ML estimates (not first-principles results):

* Cs3Au7 (Cmmm, No. 65): ML-r2SCAN Drude plasma energy ħΩ_p 3.06 eV
* MgAl10Ir2Rh7 (R-3m, No. 166): ML-r2SCAN Drude plasma energy ħΩ_p 3.99 eV
* Y3Rh2Sn (P4/mmm, No. 123): ML-r2SCAN Drude plasma energy ħΩ_p 4.27 eV
* V5FeRu4 (P4/mmm, No. 123): ML-r2SCAN Drude plasma energy ħΩ_p 4.51 eV
* Ag7Sn2P12S15 (C2/m, No. 12): ML-r2SCAN Drude plasma energy ħΩ_p 1.06 eV
* AuGaP2 (C2/m, No. 12): ML-r2SCAN Drude plasma energy ħΩ_p 4.35 eV
* Ni3Ga2Al (P-6m2): ML-r2SCAN Drude plasma energy ħΩ_p 5.62 eV
* ordered NaMg1.5Zn0.5 (R-3m, No. 166): ML-r2SCAN Drude plasma energy ħΩ_p 5.66 eV